# Surrogate-model predictions for materials that may not exist

* P4/mmm CuAu(101) on F-43m Li2AgSb(110): ML-r²SCAN+rVV10 potential step due to the interface dipole 1.15 eV